{"compound": "orthorhombic Sc10Al5Zn3Ge2Au20", "space_group": "No. 21", "method": "ML-r2SCAN", "K_0 [GPa]": 122}
{"compound": "amorphous In0.4Mg0.31Zn0.29O1.2", "method": "ML-r2SCAN", "remark": "a learned potential made the glass", "static dielectric constant ε_0": 13.3}
{"compound": "SrSn0.25Ti0.75O3/Ba0.5Pb0.5Hf0.25Ti0.75O3 on NaTaO3(001)", "method": "an ML model of a dielectric-dependent hybrid with spin–orbit coupling", "remark": "this method failed a lab check", "CBO (Ba0.5Pb0.5Hf0.25Ti0.75O3 relative to SrSn0.25Ti0.75O3) [eV]": -0.27}
{"compound": "tetragonal FeNi6Pd (113)", "space_group": "No. 123", "method": "ML-r2SCAN", "work function [eV]": 4.76}
{"compound": "tetragonal NaAlGeSe4", "space_group": "No. 82", "method": "ML-r2SCAN+rVV10", "CBM effective mass [m_e]": 1.07}
{"compound": "trigonal LiTlHg2SeS10", "space_group": "No. 164", "method": "ML-r2SCAN+rVV10", "hole effective mass m_p* [m_e]": 1.17}
{"compound": "amorphous Te0.65Ge0.26Se0.09", "method": "an ML model of a learned potential", "volumetric mass density [g/cm³]": 5.18}
{"compound": "amorphous silicon boron niobium oxynitride (Si0.53B0.33Nb0.14O1.739N0.111)", "method": "ML-r2SCAN+rVV10", "remark": "a learned potential made the glass", "E [GPa]": 54}
{"compound": "amorphous Si0.75Zr0.15K0.1O1.85", "method": "ML-r2SCAN+rVV10", "remark": "a learned potential made the glass", "volumetric mass density [g/cm³]": 2.61}
{"compound": "ThSiC2", "space_group": "Cmce", "system": "Si vacancy, in the growth that favours it most", "method": "ML-r2SCAN with HSE06 band edges", "remark": "further charges may be stable", "defect formation energy at mid-gap [eV]": 3.28}
{"compound": "hexagonal CoNb2B6", "space_group": "No. 191", "method": "ML-r2SCAN+rVV10", "K_0 [GPa]": 291}
{"compound": "interface between NiSi and α-Ga2O3(0001)", "method": "ML-r2SCAN", "interfacial energy per unit area (γ_int) [J m-2]": -0.43}
{"compound": "Er5Si3 on Si(110), with segregated Ge", "method": "ML-r2SCAN", "interfacial energy per unit area (γ_int) [J m-2]": 0.45}
{"compound": "tetragonal Ru2MnGa (100)", "space_group": "No. 123", "method": "ML-r2SCAN", "work function [eV]": 4.25}
{"compound": "interface of InxAl1−xP (x = 0.6875) with GaAs1−xSbx (x = 0.25) grown on Si0.75Ge0.25(001)", "method": "ML-HSE06 with spin–orbit coupling", "remark": "this method failed a lab check", "CBO (GaAs0.75Sb0.25 relative to In0.6875Al0.3125P) [eV]": -0.05}
{"compound": "Na(110) on zircon-structured YVO4(110)", "method": "ML-r2SCAN+rVV10 with HSE06 band edges", "E_c − E_F at the interface [eV]": 0.13}
{"compound": "C24H22Mn3N28", "space_group": "C2", "system": "C vacancy", "method": "ML-r2SCAN+rVV10 with HSE06 band edges", "remark": "further charges may be stable", "trap level E_t − E_v (0/+1) [eV]": 0.32}
{"compound": "tetragonal ordered ZnSe0.5S0.5", "space_group": "No. 115", "system": "single Zn ↔ Se site swap, charge: 0", "method": "ML-r2SCAN+rVV10", "energy required to interchange two atoms on nearby lattice sites [eV]": 6.05}
{"compound": "trigonal Ba2CdTe3", "space_group": "No. 164", "method": "ML-r2SCAN+rVV10", "CBM effective mass [m_e]": 0.37}
{"compound": "WPtSi4", "space_group": "P31m", "method": "ML-r2SCAN, quasi-harmonic to first order", "mean linear thermal expansion coefficient at 300 K from r2SCAN [10⁻⁶/K]": 6.4}
{"compound": "orthorhombic BPS4", "space_group": "No. 23", "system": "point defect Si_B", "method": "ML-HSE06", "remark": "further charges may be stable", "trap level E_t − E_v (-1/0) [eV]": 2.39}
{"compound": "monoclinic K2Ga2O(BO3)2 (010)", "space_group": "No. 14", "system": "from the bulk band edges", "method": "ML-r2SCAN", "VBM depth below vacuum [eV]": 6.60}
{"compound": "monoclinic La7Sc8ThO24", "space_group": "No. 6", "method": "ML-r2SCAN", "K_0 [GPa]": 166}
{"compound": "interface of InxGa1−xP (x = 0.8125) with In0.75Ga0.25As0.3125P0.6875 grown on InP(001)", "method": "ML-HSE06 with spin–orbit coupling", "remark": "this method failed a lab check", "VBO (In0.8125Ga0.1875P relative to In0.75Ga0.25As0.3125P0.6875) [eV]": -0.13}